Estimates for ideal, clean interfaces

P-3m1 CaI2(0001) on Pn-3m Cu2O(111) / ML-estimated r²SCAN+rVV10 / work of separation per unit area: 0.31 J/m2
Fm-3m ZrB12(111) on P63/mmc V2GaC(0001) / ML-estimated r²SCAN+rVV10 / work of separation per unit area: 7.89 J/m2
YB4 (001) with a NdSb (100) overlayer / ML-estimated r²SCAN+rVV10 / work of separation per unit area: 2.01 J/m2
ThN (100) with a Cu3Sn (100) overlayer / ML-estimated r²SCAN+rVV10 / work of separation per unit area: 1.97 J/m2